Surrogate-model predictions

According to ML-r²SCAN+rVV10, hexagonal ZrB2(10-11)/cubic ZrRu(100) has a W_sep of 4.4 J/m^2.

At the ML-r²SCAN+rVV10 level, I4/mmm WSi2(001) on I4/mmm TaNi2(112) shows a W_sep of 5.2 J/m^2.